Surrogate-model predictions

As on Si's site next to Ba on Si's site in beta-Si3N4 (P63/m) was studied in estimated HSE06 hybrid DFT, where its binding energy of the complex (As_Si^-1 + Ba_Si^-2 -> (As_Si-Ba_Si)^-3, positive if bound) equals -0.42 eV.
The (Al_In–Ni_In) defect complex in cubic indium sesquioxide was studied in ML-estimated HSE06 hybrid DFT, where its binding energy of the complex (Fermi level at the conduction band minimum, positive if bound) equals 0 eV.
The (Si_Be–Si_Be) defect complex in bromellite (beryllia) was studied in ML-HSE06 hybrid DFT, where its binding energy of the complex (Si_Be^-2 + Si_Be^0 -> (Si_Be-Si_Be)^-2, positive if bound) equals 1.77 eV.
Within surrogate HSE06 hybrid DFT, the (C_O–S_O) defect complex in magnesia (MgO) (remark: shallow levels aren't counted) is found to have a trap depth E_c − E_t (+1/0) of 3.98 eV.